- Zn12Ba8H5O10F15 [P63, No. 173]: ML-DFT (r2SCAN) electronic permittivity 3.10
- Ca2Al2O5(010) grown on SrHI(001) (P4/nmm): ML-r2SCAN+rVV10 with HSE06 band edges valence offset (film less substrate) -0.54 eV
- monolayer GaSe on NbSe2: ML-r2SCAN+rVV10 unrelaxed work of separation 0.26 J/m²
- KLuCu3Ni3P8O28 [P2, No. 3]: ML-r2SCAN+U formation energy -2.24 eV/atom